# Estimates from a network trained on simulations for possibly hypothetical materials (not calculations)

Compound	Symmetry	Case	Theory	Remark	Result
rhombohedral Al6WO12	R-3	Pd incorporated on the Al sublattice	an ML model of the study of a defect (r²SCAN, against HSE06's band edges)	further charges may be stable	defect's formation energy in mid-gap, under the growth that favours it 1.5 eV
orthorhombic Ba2Ge	Pnma	P incorporated on the Ge sublattice, in the growth that favours it most	ML-r²SCAN with HSE06 band edges	further charges may be stable	formation energy with Fermi level in mid gap -0.1 eV
triclinic MoO3 (molybdenum trioxide)	P-1	interstitial Mo, in the growth that favours it most	ML-r²SCAN with HSE06 band edges	further charges may be stable	formation energy with Fermi level in mid gap -1.6 eV
Ca3Ga2N4	C2/c	Tb on Ca's site, in the growth that favours it most	ML-r²SCAN with HSE06 band edges	further charges may be stable	formation energy with Fermi level in mid gap 0.8 eV
In2Se2S	I41md	Se on In's site, in the growth that favours it most	ML-r²SCAN+rVV10 with HSE06 band edges	further charges may be stable	formation energy with Fermi level in mid gap 1.3 eV
BaZnCaS4	Fdd2	Ca on Zn's site, in the growth that favours it most	ML-r²SCAN+rVV10 with HSE06 band edges	further charges may be stable	formation energy with Fermi level in mid gap 1.2 eV
chalcopyrite MgGeSb2	-	interstitial Ge, in the growth that favours it most	ML-r²SCAN+rVV10 with HSE06 band edges	further charges may be stable	formation energy with Fermi level in mid gap 2.0 eV
LiTl2ZnAlS4	P-1	Cu on S's site, in the growth that favours it most	ML-r²SCAN+rVV10 with HSE06 band edges	further charges may be stable	formation energy with Fermi level in mid gap 1.8 eV
monoclinic Cu3In2GaSe6	C2	Co incorporated on the Cu sublattice, in the growth that favours it most	ML-r²SCAN with HSE06 band edges	further charges may be stable	formation energy with Fermi level in mid gap 0.1 eV
cubic Ca2NF (calcium nitride fluoride)	Fd-3m	C incorporated on the N sublattice, in the growth that favours it most	ML-r²SCAN with HSE06 band edges	further charges may be stable	formation energy with Fermi level in mid gap 2.2 eV
hexagonal Ge3N4 (germanium nitride)	P63/m	O incorporated on the N sublattice	an ML model of the study of a defect (r²SCAN, against HSE06's band edges)	further charges may be stable	defect's formation energy in mid-gap, under the growth that favours it 0.8 eV
defect chalcopyrite zinc aluminum telluride	-	Sb incorporated on the Te sublattice, in the growth that favours it most	ML-r²SCAN+rVV10 with HSE06 band edges	further charges may be stable	formation energy with Fermi level in mid gap 0.8 eV
Ti2ON2	P1	Rh on Ti's site	an ML model of the study of a defect (r²SCAN, against HSE06's band edges)	further charges may be stable	defect's formation energy in mid-gap, under the growth that favours it 2.4 eV
rhombohedral BaSnF6 (barium hexafluorostannate)	R-3	K incorporated on the Ba sublattice, in the growth that favours it most	ML-r²SCAN with HSE06 band edges	further charges may be stable	formation energy with Fermi level in mid gap -0.7 eV
Si3TiO8	P-1	Mn on Si's site	an ML model of the study of a defect (r²SCAN, against HSE06's band edges)	further charges may be stable	defect's formation energy in mid-gap, under the growth that favours it 1.4 eV
CdZnSe2	R3m	Sm on Cd's site, in the growth that favours it most	ML-r²SCAN+rVV10 with HSE06 band edges	further charges may be stable	formation energy with Fermi level in mid gap 0.9 eV
Rb2Se2	P-62m	Sb on Se's site, in the growth that favours it most	ML-r²SCAN+rVV10 with HSE06 band edges	further charges may be stable	formation energy with Fermi level in mid gap 2.7 eV
hexagonal WOS	P-6m2	O antisite on the S site, in the growth that favours it most	ML-r²SCAN+rVV10 with HSE06 band edges	further charges may be stable	formation energy with Fermi level in mid gap 0.7 eV
rhombohedral Sr7Ru(ScO3)6	R-3	Sr antisite on the Ru site, in the growth that favours it most	ML-r²SCAN with HSE06 band edges	further charges may be stable	formation energy with Fermi level in mid gap 2.4 eV
orthorhombic Bi2HfS5	Cmcm	S monovacancy, in the growth that favours it most	ML-r²SCAN+rVV10 with HSE06 band edges	further charges may be stable	formation energy with Fermi level in mid gap 0.6 eV
cubic Bi4Ge3O12 (bismuth germanate)	I-43d	At incorporated on the O sublattice, in the growth that favours it most	ML-r²SCAN with HSE06 band edges	further charges may be stable	formation energy with Fermi level in mid gap 2.8 eV
tetragonal Zn2TeSe	P-4m2	interstitial Te, in the growth that favours it most	ML-r²SCAN+rVV10 with HSE06 band edges	further charges may be stable	formation energy with Fermi level in mid gap 2.6 eV
PtS	P42/m	interstitial S, in the growth that favours it most	ML-r²SCAN with HSE06 band edges	further charges may be stable	formation energy with Fermi level in mid gap 3.6 eV
trigonal InGeSe3	P-31m	Cu interstitial	an ML model of the study of a defect (r²SCAN+rVV10, against HSE06's band edges)	further charges may be stable	defect's formation energy in mid-gap, under the growth that favours it 0.1 eV
monoclinic BaGa2GeTe5	Pm	Nd incorporated on the Te sublattice, in the growth that favours it most	ML-r²SCAN with HSE06 band edges	further charges may be stable	formation energy with Fermi level in mid gap 2.7 eV
AgNa2P3O9	P-1	Ag vacancy, in the growth that favours it most	ML-r²SCAN with HSE06 band edges	further charges may be stable	formation energy with Fermi level in mid gap -0.4 eV
monoclinic Be3Zn4HgTe4Se4	Cc	Mn incorporated on the Zn sublattice, in the growth that favours it most	ML-r²SCAN+rVV10 with HSE06 band edges	further charges may be stable	formation energy with Fermi level in mid gap 0.0 eV
orthorhombic H5AlO4	Pbca	interstitial Al, in the growth that favours it most	ML-r²SCAN with HSE06 band edges	further charges may be stable	formation energy with Fermi level in mid gap 5.5 eV
orthorhombic Re3HSe4	Cmcm	F incorporated on the Se sublattice, in the growth that favours it most	ML-r²SCAN+rVV10 with HSE06 band edges	further charges may be stable	formation energy with Fermi level in mid gap 2.0 eV
Ca2ScSbO6	P21/c	Pd on Sc's site, in the growth that favours it most	ML-r²SCAN with HSE06 band edges	further charges may be stable	formation energy with Fermi level in mid gap 0.8 eV
orthorhombic MgZnS2	Pmc21	Al incorporated on the Zn sublattice, in the growth that favours it most	ML-r²SCAN with HSE06 band edges	further charges may be stable	formation energy with Fermi level in mid gap -0.6 eV
rhombohedral CdInPSe	R3m	Mg incorporated on the In sublattice	an ML model of the study of a defect (r²SCAN+rVV10, against HSE06's band edges)	further charges may be stable	defect's formation energy in mid-gap, under the growth that favours it 1.1 eV